Surrogate-model predictions

Compound & Functional & Remark & Ideal work of separation [J m⁻²] \\
\hline
tetragonal NbIr(110) on a tetragonal YSi₂(001) substrate & surrogate r²SCAN+rVV10 & - & 5.2 \\
Ni(001) on Bi2O3(010) (bismite structure) & surrogate r²SCAN+rVV10 & this method failed a lab check: a work of adhesion's change between two substrates & 1.3 \\